Machine-learning estimates, not calculations

ML-estimated r²SCAN+rVV10 gives Im-3m Cr(110) on F-43m SiC(110) (remark: this method failed a lab check: work of separation) a work of separation of 4.61 J m-2.